Formula & Space group & Theory & Electronic permittivity \\
\hline
triclinic ZrO$_{7}$N$_{2}$ & P-1, triclinic & ML-r2SCAN and r2SCAN+rVV10 & 2.76 \\
triclinic Fe$_{3}$H$_{9}$S$_{2}$O$_{15}$ & P1, triclinic & ML-DFT-HSE06 & 3.00 \\
trigonal ZnGeMoO$_{6}$ & P312, trigonal & ML-DFT-r2SCAN & 5.47 \\
Ag2F3 & Fdd2 & ML-DFT-HSE06 & 4.55 \\
monoclinic AuCa$_{2}$O$_{3}$ & C2/m, monoclinic & ML-HSE06, on the structure from r2SCAN+U & 5.25 \\
La12Sb3PO28 & C2/m & ML-DFT-r2SCAN & 4.09 \\
Bi3TiNbO9 & C2221 & ML-DFT-r2SCAN & 6.28 \\
trigonal MnBiSbO$_{6}$ & P-31c, trigonal & ML-HSE06, on the structure from r2SCAN+U & 5.60 \\